The numbers that follow are not calculations or measurements: all are machine-learned estimates of what the specified method would give. Some random noise has been added.

For a system consisting of an extra Cu atom between lattice sites at the interface of NbB on Si(001) (remark: an idealized interface), the surrogate r2SCAN interface segregation energy (lowest-energy interface site minus semiconductor bulk site) is -1.54 eV.
For the complex formed when a single Al interstitial joins a cluster of three S substituted next to a vacancy in Si (remark: all defects neutral), the binding energy of the added interstitial at the surrogate HSE06 level of theory is 2.68 eV.
We consider a layer of Ag(001) on a substrate of Ti-ended Ti5Si3(0001) (Mn5Si3 structure) with a sheet density of 6.3e14 H atoms per cm² sandwiched between them (remark: this method has passed no lab check, and failed one on pairs that react), for which the surrogate r2SCAN+rVV10 interfacial work of separation is 2.0 J/m².
For the first-neighbour pair formed by a single Pd atom replacing Cu and Zr at an interstitial site in cuprite Cu2O, we find the surrogate HSE06 neutral-pair binding energy to be 1.13 eV.
Next is an extra W atom between lattice sites at an interface site in the Sr5Ge3/SiGe(001) stack (remark: an idealized interface), where surrogate r2SCAN puts the bulk-to-interface segregation energy at about -1.1 eV.
The table lists the surrogate r2SCAN relaxed separation work for the W(110)/Ti-ended Mn5Si3-type Ti5Si3(0001) boundary decorated with 0.40 ML of B (remark: not checked against measurements) as 4.54 J/m².
For the vacancy-dopant cluster ZnV in germanium after capturing the Ni interstitial, the neutral-interstitial binding energy expected from surrogate HSE06 is about 2.4 eV.
